# Values estimated by a neural network for materials that may not exist (not simulated directly)

Crystal & Symmetry & Functional & Result \\
\hline
In8Cu3Si4Au3 & C2/m & ML-r2SCAN meta-GGA & volume-specific absorption cross-section σ$_{abs}$/V of a small sphere in H₂O (700–1350 nm) 3.11 μm²/μm³ \\
Fe$_{6}$RbSi$_{2}$BC$_{9}$ & Cm & ML-r2SCAN meta-GGA & r.m.s. Fermi speed 1.87 ×10⁵ m/s \\
Cs$_{4}$OS & Pnna & ML-HSE06 hybrid DFT & estimated direct band gap 2.68 eV \\
Ga$_{4}$Ir$_{2}$Rh & I4/mmm & ML-r2SCAN meta-GGA & ε″ (interband, 1 eV) 26.2 \\
Pd$_{2}$BaGe$_{2}$ & C2/m & ML-r2SCAN meta-GGA & ε″ (interband, 0.5 eV) 20.5 \\
Al$_{3}$IrRh$_{2}$Mg$_{3}$ & P-62m & ML-r2SCAN meta-GGA & estimated fundamental gap including spin–orbit effects 0.00 eV \\
In$_{0.1875}$Al$_{0.25}$Ga$_{0.5625}$As/Al$_{0.5}$In$_{0.5}$As heterojunction, pseudomorphic on InP(001) & - & ML-HSE06 with spin–orbit coupling & estimated bandgap of In$_{0.5}$Al$_{0.5}$As 1.42 eV \\
CrBa$_{2}$O$_{4}$Br & Pbcm & ML-r2SCAN+U & effective mass of holes in the c direction 20.8 mₑ \\